A machine-learned model estimated all of the following values to approximate the stated functional; they are not calculations or measurements. Some random noise has been added.

The short answer is that the ML-predicted r2SCAN meta-GGA bulk-to-interface transfer energy (dopant energy at the best interface site minus that in the semiconductor) for the Pt2Ge/Ge(111) interface with a substitutional bismuth atom (remark: an idealized interface) is -1.2 eV.
Checked the ML-predicted r2SCAN meta-GGA interface segregation energy (referenced to the dopant inside the semiconductor, negative if the best interface site attracts it) for amorphous Ti0.8B0.2O1.63N0.18 on SiGe(100) with one copper atom in an interstitial position at the interface (remark: an idealized interface; a learned potential made the glass) and got about -0.32 eV.
With the ML-predicted r2SCAN meta-GGA functional, the best-site segregation energy (interface minus semiconductor interior) for zirconium at an interstitial site at the Ge(100) face beneath a layer of HfSi2 (remark: an idealized interface) works out to -3.16 eV.
According to ML-predicted HSE06 hybrid DFT, the association energy (isolated defects minus complex) for neutral defects for an antimony–nickel defect pair (Sb_Ge–Ni_Ge) in zinc-blende Si0.5Ge0.5 (ordered arrangement of the alloy atoms) equals about 1.5 eV.
The relaxed separation work that ML-predicted r2SCAN+rVV10 assigns to the interface between Zn(0001) and Ti-terminated 211 MAX-structured Ti2AlC(0001) containing 8.9e14 atoms/cm² of hydrogen (remark: this method has passed no lab check, and failed one on pairs that react) is 1.7 J m⁻².
For a system consisting of a pair made of B at an interstitial site and a Cd atom occupying a Ge lattice site in zinc-blende Si$_{0.5}$Ge$_{0.5}$ (F$\bar{4}$3m, #216, an ordered alloy), the ML-predicted HSE06 hybrid DFT binding energy E$_b$ for neutral defects (energy released on pairing) is 1.72 eV.
Within the ML-predicted HSE06 hybrid DFT approximation, the pair binding energy for neutral defects (isolated defects minus complex) for an Al interstitial neighboring a Nb interstitial in ZnSe (zinc(II) selenide) takes the value about 1.42 eV.
